Estimates from a network trained on simulations.

With ML-r²SCAN+rVV10 with HSE06 band edges, we obtain for monolayer TiS3 on graphite (remark: this method failed a lab check) an E_c − E_F at the interface of 0.30 eV.
With ML-r²SCAN, we obtain for a Ca2Bi4Sb3(01-12) slab (space group No. 155) a work function of 3.99 eV.
Calculations on NiPdV2O8 (space group No. 8) with ML-r²SCAN+U+rVV10 yield a ΔH_f of -1.62 eV/atom.
Calculations on a neutral N vacancy in Sr3NbN3 (space group P63/m) (N-rich) with ML-r²SCAN yield a defect formation enthalpy ΔH_f of 3.38 eV.
With ML-HSE, we obtain for BaNb2F12 (space group No. 2) an electronic contribution to the dielectric constant of 2.33.
With ML-r²SCAN+U, we obtain for Ti3Hg2MoO11 (space group No. 6) a shear modulus G of 47.8 GPa.
Calculations on Ba vacancy migration in Ba4SnS5 (space group No. 79) (ion charge: 2, path: the easiest) with ML-r²SCAN+rVV10 on a learned potential's paths yield a migration energy barrier of 1.24 eV.
Calculations on a Si2AlAs(101) slab (space group No. 122) with ML-BEEF-vdW, on RPBE's structures yield a CO adsorption energy (BEEF-vdW) of -0.80 eV.
With ML-r²SCAN+rVV10, we obtain for a-Ta2O5–TiO2–PbO (24.2 mol% Ta2O5, 46 mol% TiO2, 29.8 mol% PbO) (remark: a learned potential made the glass) an energy of formation of -2.88 eV/atom.
With ML-r²SCAN+rVV10 with HSE06 band edges, we obtain for Fm-3m BaS(100) on Pnma SrZnO2(101) a ΔE_v (BaS relative to SrZnO2) of 0.86 eV.
Calculations on Li4TaVO6 (space group C2) with ML-r²SCANh yield an electronic contribution to the dielectric constant of 3.87.
Calculations on Ti6O9(AsO3)P (space group P-6) with ML-r²SCAN yield a total (electronic + ionic) dielectric constant of 24.8.
With ML-r²SCAN, we obtain for a-SiO2–Ta2O5–BaO–Nb2O5 (69.9 mol% SiO2, 16.9 mol% Ta2O5, 9.6 mol% BaO, 3.6 mol% Nb2O5) (remark: a learned potential made the glass) an ε(0) of 8.1.
Calculations on Ba2CaSe3 (space group No. 70) with ML-GW (G0W0@r²SCAN) yield a predicted energy gap of 3.57 eV.
With ML-r²SCAN, we obtain for CrTi4O5 (space group No. 139) a bulk resistivity at room temperature of 49 uOhm cm.
With ML-r²SCAN, we obtain for Fe67Zn11B22 metallic glass (at.%) (remark: a learned potential made the glass) an energy of formation of 0.04 eV/atom.